Estimates, from a fitted model

Columns: ML-estimated band-gap energy [electron-volts]; ML-estimated shear modulus [GPa]
Ti1.95Sn0.05O3 0.29, 78
Mn5Ag6Sn3Se14 1.28, 14.6
Pnma EuY0.75Bi0.25W2O9 3.60, 50.1
NaPS4 2.84, 8.4
CuInSe1.57S0.43 1.08, 22.6
Li2PdCl4 1.94, 11.6
LiIn0.46Ga0.54Te2 1.82, 12.3
Cs1.84Na0.16RbPO4 5.78, 13.5
EuTe0.3Se0.7 2.07, 27.9
Ba7Ti2Al2S14 2.14, 23.3
MgSiH2O4 7.45, 36.2
TiCoSb0.85Te0.15 0.88, 74
Li2Al0.2In1.8SiSe6 2.67, 16.5
C2/c Ba3La0.8Nd0.2Pt2O9 1.91, 40.3
Hg3Se0.1Te3.9Cd 0.16, 14.4
Zn0.1In0.9As0.96Se0.04 0.60, 27.9